Machine-learning estimates, not calculations

tetragonal SrTiO₃ in I4/mcm, (Sc_{Ti} + Niᵢ) complex; ML-estimated HSE06; binding energy (energy cost of separating the pair) for neutral pair from neutral constituents: 2.75 eV
CdTe, vacancy-mediated nitrogen diffusion on the tellurium sublattice, charge state -1; surrogate r2SCAN; migration barrier: 1.91 eV
ZnTe, (Cl_{Te} + F_{Te}) complex; ML-estimated HSE06; binding energy (energy cost of separating the pair) for E_F at the VBM: 0.19 eV
beta-Ga2O3 in C2/m, K on Ga's site next to interstitial vanadium (V, which isn't a vacancy); ML-estimated HSE06; binding energy (energy cost of separating the pair) for neutral pair from neutral constituents: 6.26 eV
4H-SiC in P6₃mc, (B_{C} + Ge_{C}) complex; ML-estimated HSE06; binding energy (energy cost of separating the pair) for B_{C} (q = 0) + Ge_{C} (q = 0) ⇌ (B_{C}–Ge_{C}) (q = 0): 0.64 eV
orthorhombic HfO₂ in Pca2₁, (Ca_{Hf} + Re_{Hf}) complex; ML-estimated HSE06 (remark: shallow levels aren't counted); (−7/−6) thermodynamic transition level above the valence band edge: 5.86 eV
MgO in Fm-3m, C on O's site next to a vacancy of O; estimated HSE06; binding energy (energy cost of separating the pair) for C_{O} (q = -1) + V_{O} (q = +1) ⇌ (C_{O}–V_{O}) (q = 0): 1.13 eV
AlAs, (K_{Al} + Sn_{Al}) complex; surrogate HSE06; binding energy (energy cost of separating the pair) for K_{Al} (q = -1) + Sn_{Al} (q = +1) ⇌ (K_{Al}–Sn_{Al}) (q = 0): 0.43 eV
GaN, (Zn_{Ga} + Mnᵢ) complex; ML-estimated HSE06; binding energy (energy cost of separating the pair) for Zn_{Ga} (q = -1) + Mnᵢ (q = +2) ⇌ (Zn_{Ga}–Mnᵢ) (q = +1): 1.6 eV
rutile GeO₂ in P4₂/mnm, interstitial vanadium diffusion, charge state +3; surrogate r2SCAN; migration barrier: 1.04 eV
monoclinic ZrO₂ in P2₁/c, (Te_{O} + Mnᵢ) complex; ML-estimated HSE06; binding energy (energy cost of separating the pair) for Te_{O} (q = +2) + Mnᵢ (q = +4) ⇌ (Te_{O}–Mnᵢ) (q = +6): -0.86 eV
zinc-blende InP in F-43m, As on In's site next to Ta on In's site; ML-HSE06 (remark: shallow levels aren't counted); (0/+1) thermodynamic transition level above the valence band edge: 1.2 eV
monoclinic InGaZnO₄ in P2/m, (Lu_{Ga} + W_{In}) complex, ordered alloy structure; ML-estimated HSE06 (remark: shallow levels aren't counted); (+2/+3) thermodynamic transition level above the valence band edge: 2.04 eV
Pt, vacancy-mediated phosphorus diffusion on the platinum sublattice; estimated r2SCAN; migration barrier: 0.63 eV
monoclinic HfZrO₄ in Pc, (Al_{Hf} + S_{O}) complex, ordered alloy structure; estimated HSE06; binding energy (energy cost of separating the pair) for neutral pair from neutral constituents: 1.97 eV
α-quartz SiO₂ in P3₂21, Biᵢ diffusion, charge state +1; ML-r2SCAN; migration barrier: 0.48 eV
β-Si3N4 in P63/m, Sr on Si's site next to Zr on Si's site; surrogate HSE06; binding energy (energy cost of separating the pair) for Sr_{Si} (q = +1) + Zr_{Si} (q = 0) ⇌ (Sr_{Si}–Zr_{Si}) (q = +1): 0.49 eV
zircon-type HfSiO₄ in I4₁/amd, Tiᵢ diffusion, charge state +3; ML-HSE06; migration barrier: 0.68 eV
diamond (C), (Ge_{C} + Beᵢ) complex; ML-estimated HSE06; binding energy (energy cost of separating the pair) for Ge_{C} (q = 0) + Beᵢ (q = +1) ⇌ (Ge_{C}–Beᵢ) (q = +1): -0.12 eV
rhombohedral LaAlO3 in R-3c, Ba on La's site next to Sr on La's site; ML-predicted HSE06; binding energy (energy cost of separating the pair) for Ba_{La} (q = -1) + Sr_{La} (q = -1) ⇌ (Ba_{La}–Sr_{La}) (q = -2): -0.14 eV
diamond-cubic Ge in Fd-3m, N on Ge's site next to Pd on Ge's site; ML-estimated HSE06; binding energy (energy cost of separating the pair) for N_{Ge} (q = +1) + Pd_{Ge} (q = 0) ⇌ (N_{Ge}–Pd_{Ge}) (q = +1): 1.13 eV
ZnO, (Nb_{Zn} + P_{O}) complex; ML-predicted HSE06; binding energy (energy cost of separating the pair) for neutral pair from neutral constituents: 2.1 eV
AlN, (Ca_{Al} + Sn_{Al}) complex; estimated HSE06 (remark: shallow levels aren't counted); (−2/0) thermodynamic transition level above the valence band edge: 4.9 eV
c-In₂O₃, (B_{In} + Mg_{In}) complex; estimated HSE06; binding energy (energy cost of separating the pair) for B_{In} (q = 0) + Mg_{In} (q = 0) ⇌ (B_{In}–Mg_{In}) (q = 0): 0.51 eV